Surrogate-model predictions

compound	space group	system	method	remark	result
wurtzite AlN	-	substitutional As on the N sublattice next to a Sc atom occupying an Al site	ML-predicted HSE06	-	E_B (neutral) -0.05 eV
beta-Si3N4	-	interstitial O atom next to one Be atom in place of a host Si atom	surrogate HSE06	shallow levels aren't counted	-2/-4 ionization level above the VBM 3.63 eV
hexagonal GaN	-	C on Ga's site next to interstitial K	ML-HSE06	-	charge-neutral pair binding energy 1.05 eV
zinc-blende ZnS	F-43m	Y_Zn-V_Zn complex	estimated HSE06	shallow levels aren't counted	ε(+1/-1) − E_V 0.63 eV